GaCu₂TeSe₂ (P-4m2) was studied in ML-DFT-r2SCAN (remark: without LO-TO splitting), where its top zone-centre optical mode equals 232 1/cm.
Vacancy-mediated Ca self-diffusion in Ca₂SnN₂ (P4/mbm) (path: the easiest) was studied in ML-r2SCAN on a learned potential's paths, where its migration energy equals 1.3 eV.
Within ML-DFT-r2SCAN, As₄B₅Al₂ (I-43m) is found to have an estimated band gap of 0.0 eV.
Within ML-r2SCAN+rVV10, SrAl₂Te₂Se₂ (Cccm) (remark: without LO-TO splitting) is found to have a top zone-centre optical mode of 405 1/cm.